Estimates, from a fitted model

Columns: ML-estimated enthalpy of formation ΔH_f [eV atom⁻¹]; ML-estimated thermal conductivity [W/(m K)]; ML-estimated Debye characteristic temperature [K]; ML-estimated polycrystalline bulk modulus [GPa]
H₂N: -0.13 4.27 340 12
GeSeCl₄: -0.77 1.00 150 10
Mn₂Se₃: -0.65 1.74 231 43
Ni₀.₈₃₇Be₀.₀₉₃Se: -0.40 9.2 278 90
K2Li4Ga2GeO8: -2.21 2.60 469 69
ZnIn6: -0.03 63 127 43
Li₃TeN₃: -0.29 2.95 351 39
P₄Ga: -0.24 6.5 408 64
CsO₃Re: -1.84 5.5 326 120
SnPt₂: -0.45 38.5 222 180
MgTeO₄ [I4₁/amd]: -1.85 10.9 513 130
Na3AlN2 [Ia-3]: -0.60 4.27 514 67
FeSb: -0.08 5.6 315 80
SmGaNi: -0.61 9.8 262 90
Sn₃Pd₂: -0.51 28.9 219 100
Cs₃P: -0.39 0.492 108 14